Estimates, from a fitted model

# ML-estimated microhardness [GPa]; ML-estimated enthalpy of formation from the elements [eV atom⁻¹]
CaHN | 4.91 -0.86
BaIn2SnS6 | 2.62 -1.06
manganese diantimonide | 2.57 -0.13
NiORh | 3.79 -0.71
SbPbPd2 | 2.61 -0.44
Na2GeB2 | 4.73 -0.09
Ti0.19Hf0.81C (Fm-3m, #225) | 29.2 -1.06
Yb7Ir3 | 1.90 -0.58
Fe3N1.068Sb0.03 | 8.4 -0.09
DyTaB4 | 20.5 -0.81
Ta6Y (R-3, #148) | 4.07 0.04
Pr5P4 | 5.01 -1.54
Al(CoB)2 (Cmmm) | 10.0 -0.39
K2Ge2Pt | 2.44 -0.41
NbSiC2 | 19.3 -0.24
ordered EuSe0.2S0.8 | 2.48 -2.43
InO4 | 4.47 -0.81
Zr4N | 6.4 -0.86
NaEuGe2 | 2.62 -0.50
Ta0.92Re0.08 | 3.51 -0.07
CoLiP14 | 6.6 -0.23
Fe2.9Mn0.1Sb0.29Bi1.7Te0.01 | 3.04 0.09
thulium bromide (Pnma, #62) | 0.65 -2.16
TePAu | 3.11 -0.06